Values estimated by a neural network (not simulated directly).

| Crystal | Space group | Theory | Electron effective mass for density of states calculations [mₑ] |
|---|---|---|---|
| monoclinic LiCaHIBr5 | C2/c | ML-r²SCAN+rVV10 | 4.1 |
| tetragonal Sr2SnHfO6 | P4/mmm | ML-r²SCAN+U | 0.43 |
| cubic Cs2KLuI6 | Fm-3m | ML-r²SCAN+rVV10 | 2.8 |
| Ba2GaCrTe5 | P-1 | ML-r²SCAN+rVV10 | 1.16 |
| K2MgSi4O10 | P212121 | ML-r2SCAN | 0.50 |
| triclinic H31C26Br2N3O14 | P1 | ML-r²SCAN+rVV10 | 9.9 |
| monoclinic Rb2SrI4 | P21/m | ML-r²SCAN+rVV10 | 0.36 |
| triclinic CuP(BO3)2 | P-1 | ML-r²SCAN+U | 1.15 |
| monoclinic KAgYBr5 | C2/c | ML-r²SCAN+rVV10 | 0.62 |
| Be3B7O13F | R3c | ML-r2SCAN | 0.64 |
| Li2MnCl4 | Pbam | ML-r²SCAN+U | 7.8 |
| trigonal YbBiTeO6 | P-31c | ML-r2SCAN | 19.2 |